These calculated values have been blurred a little, so none is exact

θ-Al2O3, Hf substituting for Al paired with an Al vacancy | approximate HSE06 | binding energy for all-neutral constituents: 5.38 eV
silicon, extra, interstitial Cl atom beside an As atom occupying a Si site | approximate HSE06 | binding energy (positive if they attract) (As_Si(+1) + Cl_i(0) + e⁻ → As_Si–Cl_i(0)): 0.87 eV
monoclinic HfO2, Sc on Hf's site next to a vacancy of O | approximate HSE06 | charge-conserving binding energy for Sc_Hf(0) + v_O(+2) → Sc_Hf–v_O(+2): 0.31 eV
alpha-GaN, nearest-neighbour pair of substitutional Fe on the Ga site and a single Ga interstitial | approximate HSE06 (remark: Fe_Ga–Ga_i(+2) has rearranged away from the named sites) | binding energy for Fe_Ga(0) + Ga_i(+2) → Fe_Ga–Ga_i(+2): 3.4 eV
monoclinic ZrO2, vacancy on the Zr site | approximate HSE06 (remark: the host may rearrange around v_Zr(0); the host may rearrange around v_Zr(-1); v_Zr can rearrange into a lower defect) | ε(0/-1) referenced to the valence band edge: 1.95 eV
HfZrO4 [Pc], nearest-neighbor pair of Si in place of one Hf atom and a Ga atom occupying a Hf site, an ordered alloy | approximate HSE06 | energy of the 0/-1 transition above the valence band top: 1.34 eV
3C-SiC [F-43m], complex of substitutional C on the Si sublattice and N substituting for C | approximate HSE06 | neutral-state association energy: 0.09 eV
β-Ga2O3, substitutional silicon on the gallium sublattice beside aluminum at a gallium site | approximate HSE06 | binding energy (Fermi level at the host's own trapped hole's level): 0.12 eV
low quartz (SiO2), Ge_Si-Ge_Si pair | approximate HSE06 (remark: Ge_Si–Ge_Si(-2) has rearranged away from the named sites; some electrons of Ge_Si–Ge_Si(-2) may be the host's own; the host may rearrange around Ge_Si–Ge_Si(-2)) | E(0/-2) − E_VBM: 6.93 eV
bixbyite Y2O3, vacancy of O next to a vacancy of Y | approximate HSE06 | binding energy of the complex formed via v_O(0) + v_Y(-3) → v_O–v_Y(-3): 0.37 eV